# Predictions of a model fitted to DFT for known or invented materials

Compound, Symmetry, System, Method, Result
SrGd5PdPt5(001) surface, "Pmm2, #25", -, ML-DFT-r2SCAN, surface energy γ 0.70 J m-2
Ti2TaC2N, P-3m1, (01-12) surface, ML-DFT-r2SCAN, hydrogen adsorption energy calculated with the r²SCAN functional -0.06 eV
Mg2Sn2TeMoO12(0001) surface, "P312, #149", -, ML-DFT-r2SCAN, valence band maximum below the vacuum level 8.42 eV
SrThN2, R-3m, -, ML-r2SCANh, ε∞ 6.52
SrPtP2O7, "Pnma, #62", -, ML-DFT-r2SCAN, effective mass of electrons 5.0 m0
AgMnZrS4, "P2_1/c, #14", -, ML-DFT-PBEsol, formation energy from the elements -0.88 eV/atom
Tb8CuAuS6, "P4/nmm, #129", -, ML-DFT-r2SCAN, plasma energy 3.27 eV
K2Hf2Se5, Cmc21, (100) surface, ML-r2SCAN+rVV10, valence band maximum below the vacuum level 4.19 eV